At the ML-HSE06 hybrid DFT level, the (110) surface plane of Ag$_{2}$BeGeS$_{4}$ (I-4) (from the bulk band edges) shows an ionization potential (IP) of 6.64 eV.